Surrogate-model predictions

ML-predicted HSE06 predicts that N at a site normally held by O in the first coordination shell of a vacant O site in m-HfO2 has a complex binding energy for total charge +7 of -1.41 eV.